Provenance: each value below was estimated by a machine-learned model emulating the named method, and none was calculated or measured. Some random noise has been added.

The table lists the ML-estimated r²SCAN relaxed separation work (lower of the values for leaving the impurity on the film or on the substrate) for the Cd(0001)/LiTaO3(11-20) (lithium niobate structure) boundary decorated with carbon impurities at 3.7e14 cm⁻² (remark: not checked against measurements) as 0.2 J/m².
For reference, the ML-estimated r²SCAN relaxed work of adhesion for CoAl(110) in contact with Mo-terminated Mo3Si(001) (A15 structure) across an interface containing 2.8 atoms/nm² of oxygen (remark: not checked against measurements) is 2.5 J/m².
Estimated relaxed work of separation (impurity left on the energetically preferred surface) for Sn(100) on TaC(001) (rock salt structure) with 6.4 atoms of sulfur per square nanometre where the two meet (remark: not checked against measurements) (ML-estimated r²SCAN): about 0.3 J/m².
Next is the Co(0001)/Si2N2O(110) (sinoite structure) interface after the addition of chlorine at 2/3 monolayer coverage (remark: not checked against measurements), where ML-estimated r²SCAN puts the relaxed work of separation (cost per unit area of detaching the film, with the impurity on the more favourable face) at 0.9 J/m².
The ML-estimated r²SCAN result for the relaxed interfacial work of separation of Cu(001) on Al-terminated V2AlC(0001) (211 MAX structure) with hydrogen impurities at 3.0e14 cm⁻² between them (remark: not checked against measurements) is about 2.68 J/m².
In ML-estimated r²SCAN+rVV10, the work of separation (relaxed separated slabs minus the joined interface, per unit area, with the impurity on its preferred side) associated with Sn(100) in contact with Mo2N(100) (anti-anatase structure) across an interface containing 5.0 atoms/nm² of carbon (remark: this method has passed no lab check, and failed one on pairs that react) is 0.4 J/m².
In the case of a layer of Ag(111) on a substrate of LaInO3(010) (orthorhombic perovskite structure) with 10.3 oxygen atoms per square nanometre sandwiched between them (remark: not checked against measurements), the film-substrate work of separation (including relaxation, with the impurity remaining on the surface where it is more stable) from ML-estimated r²SCAN is about 1.4 J/m².
According to ML-estimated r²SCAN, the relaxed work of separation (cost per unit area of detaching the film, with the impurity on the more favourable face) for the Re(0001)/NbN(001) (rock salt structure) boundary decorated with 5.2e14 atoms/cm² of nitrogen (remark: not checked against measurements) equals about 2.2 J/m².
[ML-estimated r²SCAN] The relaxed work of separation for an interface holding fluorine at 11.3 atoms per nm² between AgMg(110) and ZnTiO3(0001) (ilmenite structure) (remark: not checked against measurements) is about 0.7 J/m².
For a layer of CuAu(101) on a substrate of Cu2O(111) (cuprite structure) with chlorine at an areal density of 12.9 nm^-2 sandwiched between them (remark: this method failed a lab check: a work of adhesion's change between two substrates), we find the ML-estimated r²SCAN+rVV10 relaxed separation energy per unit area to be 1.78 J/m².
The predicted relaxed work of separation for the Sn(100)/TiSi(210) (FeB structure) stack with 1.2e15 atoms/cm² of oxygen between the layers (remark: not checked against measurements), using ML-estimated r²SCAN, is about 0.21 J/m².
For reference, the ML-estimated r²SCAN+rVV10 relaxed separation work for Ag(001) on HfGeO4(001) (scheelite structure) with 9.4 atoms of sulfur per square nanometre between them (remark: this method failed a lab check: a work of adhesion's change between two substrates) is 0.3 J/m².
The ML-estimated r²SCAN+rVV10 data give the work of separation (relaxed separated slabs minus the joined interface, per unit area, with the impurity on its preferred side) for In(101) on Sr-terminated SrVO3(001) (cubic perovskite structure) with manganese impurities at 8.2e14 cm⁻² between them (remark: this method has passed no lab check, and failed one on pairs that react) as about 0.9 J/m².
In ML-estimated r²SCAN+rVV10, the relaxed interfacial work of separation associated with an interface holding 4.6e14 chlorine atoms per square centimetre between Mg(0001) and HfO2(-111) (baddeleyite structure) (remark: this method failed a lab check: a work of adhesion's change between two substrates) is 0.7 J/m².
We consider a layer of Cu3Au(111) on a substrate of Ni2Si(101) (Co2Si structure) with manganese impurities at 1.4e15 cm⁻² sandwiched between them (remark: not checked against measurements), for which the ML-estimated r²SCAN relaxed work of separation (impurity left on the energetically preferred surface) is 3.3 J/m².
